Surrogate-model predictions

Compound & Symmetry & System & Method & Remark & Result \\
\hline
4H-SiC & P63mc & one F atom in place of a host C atom immediately neighbouring the Li interstitial & ML-predicted HSE06 & shallow levels aren't counted & ε(+4/+2) − E_V 0.31 eV \\
zincite (zinc oxide) & - & defect pair of interstitial vanadium and an O vacancy & ML-predicted hybrid DFT (HSE06) & - & binding energy (positive if they attract) (Fermi level at the conduction band's bottom) 0.5 eV \\
β-Si3N4 & - & nearest-neighbor pair of a manganese atom at an interstitial site and substitutional cadmium on the silicon sublattice & ML-estimated HSE06 & shallow levels aren't counted & ε(+2/+1) − E_V 0.51 eV \\
rutile SnO2 & - & Ca on Sn's site next to interstitial H & ML-HSE06 & - & complex binding energy with E_F at the valence band's top 0.44 eV \\
rhombohedral perovskite LaAlO3 & - & Ti substituting for Al and the Ga_La substitutional defect side by side & estimated HSE06 & - & binding energy of the neutral pair 0.26 eV \\
sinoite (Si2N2O) & - & As_Si-Mg_Si complex & surrogate HSE06 & - & binding energy when E_F lies at the conduction band's bottom -1.64 eV \\
CuAu-I ordered InGaAs2 & P-4m2 & F on As's site next to interstitial vanadium (V, which isn't a vacancy), an ordered alloy & ML-HSE06 & - & complex binding energy for F$_{As}^{2+}$ + vanadium$_{i}^{1+}$ → (F$_{As}$-vanadium$_{i}$)$^{3+}$ (energy cost of separating the pair) 0.17 eV \\
wurtzite AlN & P63mc & Fe on Al's site next to Zr on Al's site & ML-HSE06 & shallow levels aren't counted & +1/0 charge-state transition energy above the VBM 2.61 eV \\
diamond cubic Si & Fd-3m & Ge on Si's site next to interstitial vanadium (V, which isn't a vacancy) & estimated HSE06 hybrid DFT & shallow levels aren't counted & ε(+1/0) − Ev 1.01 eV \\
zinc-blende InP & - & C on P's site next to interstitial F & surrogate HSE06 & shallow levels aren't counted & transition level below conduction band (0/-2) 0.36 eV \\
monoclinic HfO2 & P21/c & complex of a Li_Hf substitution and the oxygen vacancy & ML-HSE06 & - & binding energy with the Fermi level at mid-gap 2.6 eV \\
α-Al2O3 & - & Ru_i^+3 & ML-r2SCAN & - & diffusion barrier 4.1 eV \\
β-Ga2O3 & - & C_O-Cu_i pair & estimated HSE06 & shallow levels aren't counted & thermodynamic +3/+2 level above the valence band 1.9 eV \\
monoclinic ZrO2 & P21/c & Na on the Zr sublattice with a single O vacancy as its nearest neighbour & estimated HSE06 & - & binding energy for E_F pinned at the host's own trapped hole's level 0.44 eV \\
ZnTe & - & interstitial Cr [+2], zinc-blende & ML-r2SCAN & - & migration barrier 0.72 eV \\
zinc-blende CdTe & - & single Si atom replacing Te in the first coordination shell of one Ge atom in place of a host Cd atom & ML-HSE06 & - & binding energy, neutral complex from neutral partners 2.05 eV \\
Y3Al5O12 & - & Sn in interstitial configuration [0], garnet & ML-r2SCAN & - & diffusion barrier 0.61 eV \\
La2O3 & - & mobile interstitial Nb, q = +5, hexagonal & ML-predicted r2SCAN & - & migration barrier 1.75 eV \\
cubic Sc$_{2}$O$_{3}$ & Ia-3 & germanium at the scandium position paired with interstitial vanadium & ML-predicted DFT-HSE06 & - & association energy (> 0 is attractive) for Ge$_{\mathrm{Sc}}^{-}$ + vanadium$_{\mathrm{i}}^{0}$ -> (Ge$_{\mathrm{Sc}}$-vanadium$_{\mathrm{i}}$)$^{-}$ 1.35 eV \\
α-quartz SiO2 & - & F on O's site next to interstitial K & surrogate HSE06 & shallow levels aren't counted & (+2/0) level measured from the valence band maximum 3.86 eV \\
wurtzite GaN & - & rhenium at a gallium site beside a F_N substitution & ML-HSE06 & - & defect-pair binding energy for F_N(0) + Re_Ga(0) → F_N–Re_Ga(0) 1.19 eV \\
cubic yttrium oxide & Ia3̄ & pair made of a scandium atom occupying an yttrium lattice site and the vanadium interstitial & ML-predicted HSE06 & - & binding energy (positive if they attract) (Fermi level at mid-gap) 0.35 eV \\
diamond & - & substitutional tin on the carbon sublattice beside gold at a carbon site & ML-predicted HSE06 & - & binding energy (positive if they attract) (Au_C(-1) + Sn_C(0) → Au_C–Sn_C(-1)) 2.87 eV \\
quartz-type GeO2 & - & nearest-neighbor pair of C in place of one O atom and Al replacing a Ge atom & estimated HSE06 & - & pair binding energy at total charge +3 3.47 eV \\
zinc-blende ZnS & - & complex of Li substituting for Zn and Zr on the Zn site & estimated HSE06 & shallow levels aren't counted & transition level above valence band (+1/0) 2.7 eV \\
Mo & - & vacancy-mediated B_Mo (V_Mo partner), bcc & estimated r2SCAN & - & long-range migration barrier 1.46 eV \\
GaP & F-43m & interstitial I diffusion, zinc-blende, charge +1 & ML-estimated r2SCAN & - & migration barrier 1.1 eV \\
cubic BN & - & Cd_B-O_N pair & estimated HSE06 & - & binding energy with the Fermi level at mid-gap 2.14 eV \\
rock-salt MgO & - & Pd interstitial [+1] & ML-r2SCAN & - & diffusion barrier 0.42 eV \\
zinc-blende GaAs & F-43m & single Mn interstitial immediately neighbouring a single As atom replacing Ga & ML-HSE06 & shallow levels aren't counted & transition level below conduction band (+1/0) 0.39 eV \\
diamond-cubic Ge & - & Te_Ge-Co_i pair & ML-estimated HSE06 & - & energy gain upon Te_Ge(+2) + Co_i(+1) + e⁻ → Te_Ge–Co_i(+2) -0.37 eV \\
HfZrO4 & Pc & complex of substitutional Ba on the Zr sublattice and Sr at a Zr site, an ordered alloy & ML-HSE06 & - & stabilization energy of the pair in Ba_Zr(+1) + Sr_Zr(0) → Ba_Zr–Sr_Zr(+1) 0.87 eV \\